Learned estimates of DFT results for possibly hypothetical materials (not calculations):

Compound  Space group  System  Theory  Ionization energy [eV]
Cd$_2$Mn(BO$_3$)$_2$  C2/m  (001)-oriented surface, from the bulk band edges  ML-HSE06  5.10
Li$_5$SbO$_5$  C2/m  (001)-oriented surface, from the bulk band edges  ML-HSE06  5.56
tapiolite Ta$_2$FeO$_6$  -  (100)-oriented surface, from the bulk band edges  ML-HSE06  7.14
CsGdTe$_4$  P4/nbm  (110)-oriented surface, from the bulk band edges  ML-r²SCAN+rVV10  4.04